Calculated results with some random noise added

Q: What does approximate r2SCAN give for He migration by the interstitial mechanism in ZnO (space group P63mc) (wurtzite, charge 0)?
A: The [0 0 1] migration barrier is 1.07 eV.

Task: estimate the approximate HSE06 result for diffusion of the Ga_Be-Va_Be complex in BeO (space group P6₃mc, No. 186) (wurtzite, charge state -1).
Answer: (0 0 1) in-plane migration barrier 1.67 eV

Task: estimate the approximate HSE06 result for the C_O–Va_O center in alpha-quartz SiO₂ (space group P3₂21, No. 154) (remark: the host may rearrange around C_O–v_O(+4); C_O–v_O(+4) may not be converged; C_O–v_O(+2) has rearranged away from the named sites; the host may rearrange around C_O–v_O(+2); a lower state of C_O–v_O(+2) may be missing; C_O–v_O(+2) may not be converged).
Answer: (2+/4+) charge transition level above the VBM 0.31 eV

Task: estimate the approximate HSE06 result for the Hᵢ–Hᵢ center in monoclinic HfO₂.
Answer: (0/2+) charge transition level above the VBM 3.4 eV